# Learned estimates of DFT results for possibly hypothetical materials (not calculations)

## La₂Pd₅B₂Zn (space group P4/mbm)
ML-r²SCAN results
imaginary dielectric function ε2 (interband only) at 1 eV: 29.4

## GaH glass (atomic ratio Ga:H = 66:34, density 1.882 g/cm³)
ML-r²SCAN+rVV10 results
remark: a learned potential made the glass
mean bond distance: 2.327 angstrom

## MnSbS2Cl (space group Pnma)
ML-r²SCAN+rVV10 results
longitudinal sound velocity: 4.33 km/s

## SrGa₉Fe₂Au₁₂ (space group I4̄m2)
ML-r²SCAN results
C11: 142 GPa